Surrogate-model predictions

alpha-quartz silicon dioxide, Ga-Zn pair (Ga(Si)–Zn(Si))
functional: ML-estimated HSE06
remark: shallow levels aren't counted
E(3−/2−) - E_VBM: 4.5 eV

bixbyite yttrium(III) oxide, Be-O pair (Be(Y)–O(i))
functional: ML-predicted HSE06
association energy for neutral pair from neutral constituents (positive if bound): 0.99 eV

wurtzite gallium(III) nitride, Li-Zr pair (Li(Ga)–Zr(Ga))
functional: ML-HSE06
remark: shallow levels aren't counted
E(0/+) - E_VBM: 0.13 eV

c-elemental silicon, Pt-Be pair (Pt(Si)–Be(i))
functional: ML-predicted HSE06
association energy for EF at the VBM (positive if bound): 0.28 eV

stannic oxide in P4_2/mnm, #136, vanadium interstitial migration, rutile, 5+ charge state
functional: ML-r2SCAN
migration barrier: 0.65 eV

h-boron nitride in P6_3/mmc, #194, N-Na pair (N(B)–Na(i))
functional: ML-predicted HSE06
remark: shallow levels aren't counted
E(−/0) - E_VBM: 4.46 eV

ordered Hf0.5Zr0.5O2 in Pc, #7, Ca-W pair (Ca(Zr)–W(Hf)), modeled as an ordered alloy
functional: ML-predicted HSE06
association energy for neutral pair from neutral constituents (positive if bound): 5.13 eV

monoclinic zirconium oxide, Nb-Re pair (Nb(Zr)–Re(Zr))
functional: ML-predicted HSE06
association energy for Nb(Zr)′ + Re(Zr)′ → (Nb(Zr)-Re(Zr))′′ (positive if bound): 0.05 eV

β-Si3N4 in P63/m, B on Si's site next to Lu on Si's site
functional: estimated HSE06
remark: shallow levels aren't counted
E(−/0) - E_VBM: 1.16 eV

monoclinic hafnium dioxide in P2_1/c, #14, vacancy-Cu pair (V(O)–Cu(i))
functional: surrogate HSE06
remark: shallow levels aren't counted
E(3−/2−) - E_VBM: 5.59 eV

zinc-blende SiGe in F-43m, Au on Si's site next to F on Si's site, an ordered alloy
functional: ML-HSE06
association energy for EF at the VBM (positive if bound): 0.94 eV

B4 zinc(II) oxide, Be-Fe pair (Be(Zn)–Fe(Zn))
functional: ML-predicted HSE06
association energy for Be(Zn)× + Fe(Zn)• → (Be(Zn)-Fe(Zn))• (positive if bound): 0.1 eV

disilicon dinitride oxide in Cmc2_1, #36, Ag-Ta pair (Ag(Si)–Ta(Si))
functional: ML-predicted HSE06
association energy for Ag(Si)× + Ta(Si)• → (Ag(Si)-Ta(Si))• (positive if bound): 0.72 eV

4H-carborundum in P6_3mc, #186, vacancy-F pair (V(C)–F(i))
functional: ML-estimated HSE06
association energy for V(C)• + F(i)• → (V(C)-F(i))•• (positive if bound): 3.11 eV

hexagonal lanthanum(III) oxide, B-Y pair (B(La)–Y(La))
functional: ML-estimated HSE06
association energy for neutral pair from neutral constituents (positive if bound): 0.22 eV

ordered In0.5Ga0.5As in P-4m2, #115, migration of the Se(As)–V(As) pair, ordered zinc-blende, 2- charge state
functional: ML-estimated r2SCAN
migration barrier: 2.7 eV